# Machine-learning estimates for possibly hypothetical materials (not first-principles results)

When Ge/Si0.15625Ge0.84375, (110) orientation, at the in-plane lattice constant of Si0.25Ge0.75 is calculated with ML-HSE06 + spin-orbit coupling (remark: this method failed a lab check), the barrier height for holes going from Ge to Si0.15625Ge0.84375 is 0.17 eV.

When InAs/In0.25Ga0.75As on InP(110) is calculated with ML-HSE06 + spin-orbit coupling (remark: this method failed a lab check), the barrier height for holes going from InAs to In0.25Ga0.75As is 0.13 eV.

We ran ML-HSE06 + spin-orbit coupling on GaSb/In0.1875Al0.8125As0.5625Sb0.4375, (001) orientation, at the in-plane lattice constant of InP (remark: this method failed a lab check) and found that its barrier height for holes going from GaSb to In0.1875Al0.8125As0.5625Sb0.4375 is 0.84 eV.

When Si0.125Ge0.875/Si0.9375Ge0.0625, (110) orientation, at the in-plane lattice constant of GaAs is calculated with ML-HSE06 + spin-orbit coupling (remark: this method failed a lab check), the barrier height for holes going from Si0.125Ge0.875 to Si0.9375Ge0.0625 is 0.48 eV.